However they are worded, all statements below give machine-learned estimates of the named method's results, not calculations or measurements. Some random noise has been added.

The predicted best-site segregation energy (interface minus semiconductor interior) for one chromium atom in an interstitial position at the interface of Rh on Si(100) (remark: an idealized interface), using surrogate r²SCAN, is -1.72 eV.
Entry for aluminum at an interstitial site in the interfacial region of NiSi₂ (fluorite type)/Ge(110) (remark: an idealized interface): surrogate r²SCAN best-site segregation energy (interface minus semiconductor interior) = -1.5 eV.
Property: best-site segregation energy (interface minus semiconductor interior); system: substitutional bismuth at the interface between Mo₃Si and Ge(100) (remark: an idealized interface); surrogate r²SCAN value: -1.08 eV.
Here the interface segregation energy for boron occupying one Ge site at the interface that Ge(110) forms with TaC (rock salt) (remark: an idealized interface) is given by surrogate r²SCAN as -0.5 eV.
